Estimates from a network trained on simulations for possibly hypothetical materials (not simulated directly).

| Crystal | Space group | Method | A^U |
|---|---|---|---|
| SrGe2Pd3 | P6/mmm, hexagonal | ML-r²SCAN | 0.31 |
| CoNb2Al5 | I4/mmm, tetragonal | ML-r²SCAN | 0.53 |
| InSb2Te | P4/mmm, tetragonal | ML-r²SCAN | 2.51 |
| Li2Hf9Sc6Al12B | P63/mmc | ML-r²SCAN | 0.059 |
| Y3Si2Zn3 | Immm, orthorhombic | ML-r²SCAN | 0.47 |
| La2Sc6Bi4CN3 | I4mm, tetragonal | ML-r²SCAN | 0.87 |
| Sr2NiPt | R3m, rhombohedral | ML-r2SCAN+rVV10 | 5.1 |
| C12H8NaCuP2 | P-1, triclinic | ML-r2SCAN+rVV10 | 3.1 |